Approximate values: calculated results with some random noise added.

The short answer is that the approximate PBE0 (+/0) CTL above the VBM for an Al–N defect pair (Al_Si–N_O) in quartz (SiO2) (P3221) is 2.1 eV.
Result for Mg on Cu's site next to a vacancy of O in Cu2O (Pn-3m) (remark: Mg_Cu–v_O(+1) has rearranged away from the named sites; Mg_Cu–v_O(0) has rearranged away from the named sites), approximate DFT-HSE06 level, (+/0) CTL above the VBM: about 1.48 eV.
System: a Sc–Y defect pair (Sc_Hf–Y_Hf) in baddeleyite-type HfO2 (remark: the host may rearrange around Sc_Hf–Y_Hf(+1)); functional: approximate PBE0; (+/0) CTL above the VBM: 0.74 eV.
The approximate DFT-r2SCAN (0/-) CTL above the VBM for B on C's site next to Si on C's site in C (Fd-3m) is 1.4 eV.
At the approximate DFT-r2SCAN level, the (5+/3+) CTL above the VBM for an As–C defect pair (As_N–C_Ga) in alpha-GaN (remark: As_N–C_Ga(+5) may not be converged; As_N–C_Ga can rearrange into a lower defect) is -0.54 eV.
The value we adopt for the approximate DFT-HSE06 (2+/+) CTL above the VBM of a C–Li defect pair (C_Ga–Li_Ga) in alpha-GaN (remark: the host may rearrange around C_Ga–Li_Ga(+2)) is about -0.40 eV.
If approximate PBE0 is used for F on O's site next to a vacancy of O in wurtzite BeO (P63mc) (remark: F_O–v_O(-2) has rearranged away from the named sites), the resulting (-/2-) CTL above the VBM is 8.5 eV.
Evaluating the (0/-) CTL above the VBM for a F–W defect pair (F_O–W_Hf) in monoclinic ZrHfO4 (Pc, an ordered alloy) with approximate DFT-r2SCAN gives about 3.5 eV.
Within the approximate DFT-HSE06 approximation, the (-/2-) CTL above the VBM for F on O's site next to Sc on Hf's site in HfZrO4 (Pc, an ordered alloy) takes the value 5.26 eV.
For a H interstitial in polar orthorhombic HfO2 (Pca21), the approximate DFT-HSE06 (+/-) CTL above the VBM is 3.6 eV.
